Surrogate-model predictions

4H-SiC, complex of B at a C site and a Zn atom occupying a Si site; ML-predicted HSE06 (remark: shallow levels aren't counted); energy of the 0/-1 transition above the valence band top: 0.49 eV
BN (P63/mmc), +3 state of interstitial Lu, hexagonal; ML-predicted HSE06; hopping barrier for long-range diffusion: 0.98 eV
theta-Al2O3, substitutional As on the Al site paired with a single Zr atom replacing Al at nearest-neighbour distance; ML-predicted HSE06 (remark: shallow levels aren't counted); transition level below conduction band (+1/0): 1.61 eV
orthorhombic Si2N2O, vacancy of Si next to interstitial H; ML-HSE06 (remark: shallow levels aren't counted); thermodynamic charge transition level (-1/-2) from the valence band: 2.89 eV
LiTaO3, interstitial Br atom in charge state -1, rhombohedral; ML-estimated r2SCAN; migration barrier: 1.07 eV
low quartz (SiO2), complex of a Cd atom occupying a Si site and Ge in place of one Si atom; ML-estimated HSE06 (remark: shallow levels aren't counted); transition level above valence band (0/-1): 1.86 eV
WSe2 (P63/mmc), Ta in interstitial configuration, q = +3, bulk 2H; surrogate r2SCAN; activation energy for migration: 1.73 eV
bixbyite In2O3, nearest-neighbor pair of Sr replacing an In atom and Si at an In site; surrogate HSE06 (remark: shallow levels aren't counted); transition level above valence band (+1/0): 0.68 eV
germanium, complex of a Fe interstitial and a Ni interstitial; ML-estimated HSE06; fixed-charge binding energy (q = 0): 0.22 eV
zinc-blende SiGe (F-43m), fluorine interstitial beside a Sb_Si substitution, an ordered alloy; ML-predicted HSE06; binding energy for E_F pinned at the valence band's top: -0.32 eV
zinc-blende GaAs, copper at a gallium site next to hafnium in place of one gallium atom; estimated HSE06; neutral-state association energy: 1.55 eV
zinc-blende ZnTe, +1 state of W atom at an interstitial site; ML-predicted r2SCAN; migration barrier: 1.1 eV
ferroelectric orthorhombic HfO2, complex of Be replacing a Hf atom and Ni replacing a Hf atom; ML-HSE06; binding energy of the 0 complex: 1.48 eV
ZnO (P63mc), diffusing Co interstitials [+1], wurtzite; surrogate HSE06; activation energy for migration: 0.77 eV
2H-MoS2, first-neighbour pair formed by the B_Mo substitutional defect and the Nb_Mo substitutional defect; ML-predicted HSE06 (remark: shallow levels aren't counted); transition level above valence band (-1/-2): 0.65 eV
zinc-blende ZnSe, interstitial H atom and a single Te atom replacing Se on neighbouring sites; ML-HSE06; complex binding energy, Te_Se(0) + H_i(-1) → Te_Se–H_i(-1): 0.25 eV
C (Fd-3m), Fe_int carrying total charge 0, diamond-cubic; ML-r2SCAN; activation energy for migration: 1.43 eV
anatase TiO2 (I41/amd), W on Ti's site next to a vacancy of Ti; ML-predicted HSE06; binding energy (positive if they attract) (Fermi level at mid-gap): 1.12 eV
zinc-blende BAs, interstitial Si atoms, q = +2; surrogate r2SCAN; migration barrier: 1.57 eV
bulk 2H-WS2, Ga_W-Ti_W complex; ML-predicted HSE06; binding energy with the Fermi level at the conduction band's bottom: -1.97 eV
zinc-blende CdTe, F in interstitial configuration with charge -1; ML-HSE06; migration barrier: 0.9 eV
m-ZrO2, Na on Zr's site next to interstitial O; ML-estimated HSE06; binding energy (attraction positive) for Na_Zr(-1) + O_i(+1) → Na_Zr–O_i(0): 1.6 eV
monoclinic Ga2O3, nearest-neighbor pair of a Te_O substitution and Be on the Ga site; surrogate HSE06; energy gain upon Be_Ga(-1) + Te_O(0) → Be_Ga–Te_O(-1): 0.76 eV
HfZrO4 (Pc), Cu-on-Zr substitution with a single Ag atom replacing Zr as its nearest neighbour, an ordered alloy; ML-predicted HSE06; binding energy in the neutral charge state: 1 eV
hexagonal La2O3, Sc_La-Se_O complex; estimated HSE06 (remark: shallow levels aren't counted); transition level above valence band (+2/0): 1.79 eV
wurtzite GaN (P63mc), first-neighbour pair formed by one Ca atom in place of a host Ga atom and interstitial Mn; estimated HSE06; binding energy for Ca_Ga(-1) + Mn_i(+1) → Ca_Ga–Mn_i(0): 0.93 eV
Si-I, Sb on the Si site beside Nb substituting for Si; ML-HSE06; charge-neutral pair binding energy: 0.36 eV
hafnon, HfSiO4, one Ba atom in place of a host Si atom paired with In substituting for Hf at nearest-neighbour distance; ML-predicted HSE06; binding energy, neutral complex from neutral partners: 1.58 eV
zircon, ZrSiO4, F-on-O substitution next to In at a site normally held by Zr; ML-HSE06 (remark: shallow levels aren't counted); 0/-2 level relative to the VBM: 5.63 eV
cuprite Cu2O, Ti on Cu's site next to interstitial Cr; ML-HSE06; binding energy associated with Ti_Cu(0) + Cr_i(0) → Ti_Cu–Cr_i(0): 0.81 eV
fluorite CeO2, As_Ce-Na_Ce pair; surrogate HSE06 (remark: shallow levels aren't counted); (0/-2) level measured from the valence band maximum: 1.31 eV
CaF2 (Fm-3m), Si_F-Na_i complex; ML-HSE06 (remark: shallow levels aren't counted); depth of the +1/0 level below the CBM: 4.95 eV